# A fitted model's guesses for possibly hypothetical materials (not calculations)

## La₂ScTi₆Fe₉ (No. 160)
ML-DFT-r2SCAN results
maximum local magnetic moment: 2.54 μ_B

## CaCrH₅ (No. 62), (121) surface
ML-DFT-r2SCAN results
predicted surface band gap: 0.91 eV

## ZnIn₆Sb₂ (No. 189)
ML-r2SCAN+rVV10 results
best-axis ρλ: 14.3 ×10⁻¹⁶ Ω m²

## Sr₄GdNbRhO₁₁ (No. 2)
ML-DFT-r2SCAN results
highest phonon frequency ω_max: 790 cm-1

## LiZrRuSb (F-43m)
ML-r2SCAN shifted to the HSE06 gap results
direct absorption coefficient at 589 nm: 0.2 per μm

## Ni₂NbGe (No. 225)
ML-r2SCAN+rVV10 results
Fermi-level density of states: 0.564 per eV per atom

## Rb₃LaGa₂O₆ (No. 164)
ML-DFT-r2SCAN results
energy of the next conduction band above the lowest one: 1.72 eV

## CrTe₅ (No. 63)
ML-r2SCAN+rVV10 results
plasmonic FOM (−Re ε/Im ε) at 633 nm: 0.10

## Co₃Sn₂Pd₃O₁₃ (No. 14)
ML-r2SCAN+U shifted to the HSE06 gap results
limiting efficiency of a 0.5-micrometre-thick solar cell based on the direct absorption spectrum: 20.5 %

## Ta3Bi2Te5 (I-43m), Sb on Te's site
ML-DFT-HSE06 results
remark: further charges may be stable
(0/1+) thermodynamic transition level below the conduction band edge: 0.97 eV

## CsNa2BiBr6 (R3)
ML-DFT-HSE06 results
predicted direct gap E_g^dir: 4.40 eV

## RbIO₃ (No. 160)
ML-DFT-r2SCAN results
maximum longitudinal piezoelectric strain constant: 44.4 pC/N

## LaAlAu2 (P-3m1)
ML-DFT-r2SCAN results
visible transmittance T_vis at a film thickness of 10 nm: 35.8 %

## GdAl₃Fe₆Pd₃ (No. 100)
ML-DFT-r2SCAN results
imaginary dielectric function ε_2 (interband only) at 5 eV: 7.01

## Cd₃Be₂O₅ (No. 136)
ML-DFT-r2SCAN results
predicted E_g^SOC: 1.05 eV

## Cr₃Ga₂Ir₄Pt₂Au (No. 8)
ML-DFT-r2SCAN results
optical absorption per unit volume of a small spherical particle in water between 400 and 700 nm: 10.1 μm²/μm³

## NiAl(110) on ZnWO4(010) (wolframite structure)
ML-r2SCAN+rVV10 results
interfacial distance: 2.00 Å

## La₂Hf₂O₅Se₂ (No. 139)
ML-r2SCAN with spin–orbit coupling results
r2SCAN gap with SOC: 2.25 eV

## BaSr₂CoO₅ (No. 140), T = 300 K
ML-r2SCAN+U results
lattice thermal conductivity κ_L: 2.02 W/(m K)

## AgMg (110)–CaF₂ (110) interface
ML-r2SCAN+rVV10 results
remark: this method failed a lab check
contact angle: 113 °

## Mg₁₅TaCrSi₄ (No. 143)
ML-DFT-r2SCAN results
optical absorption per unit volume of a small spherical particle in water between 400 and 700 nm: 10.6 μm²/μm³

## film of Sr₂Si (100) [Pnma] on NiCl₂ (0001) [R-3m]
ML-r2SCAN+rVV10 with HSE06 band edges results
conduction band lineup (Sr₂Si measured from NiCl₂): -0.48 eV

## interface of Ga₀.₅₆₂₅In₀.₄₃₇₅P with AlP₀.₅₆₂₅As₀.₄₃₇₅, pseudomorphic on Al₀.₆₂₅Ga₀.₃₇₅As(001)
ML-HSE06 with spin–orbit coupling results
predicted band gap E_g of In₀.₄₃₇₅Ga₀.₅₆₂₅P: 1.94 eV

## Ba₂CuH₆ (No. 139)
ML-DFT-r2SCAN results
R at the reflectance dip: 2.8 %

## AgIn₂AsSe₂ (No. 147)
ML-DFT-HSE06 results
predicted direct gap E_g^dir: 0.54 eV

## Ba₂Pt₄LiGa₃ (No. 115)
ML-DFT-r2SCAN results
density of states at the Fermi energy: 0.459 per eV per atom

## ZnO (10-10) [P6₃mc]/Ca₃AsN (001) [Pnma] junction, lattice match 2
ML-r2SCAN+rVV10 results
interfacial dipole energy: 2.20 eV

## TaW₃Mo₄ (No. 47)
ML-DFT-r2SCAN results
elastic stiffness constant C11: 491 GPa

## Ba₂ThF₈ (No. 139)
ML-DFT-HSE06 results
n_max − n_min: 0.017

## Sr₂CrSbO₆ (No. 11)
ML-r2SCAN+U shifted to the HSE06 gap results
direct optical absorption onset E_onset at 10 μm⁻¹: 4.62 eV

## Sr₃Zr₂O₇ (No. 139), (001) surface
ML-DFT-r2SCAN results
position of filled surface states above the valence band edge: 0.208 eV

## Na₂SrMgF₆ (No. 14)
ML-r2SCAN shifted to the HSE06 gap results
Δn (long-wavelength limit): 0.0032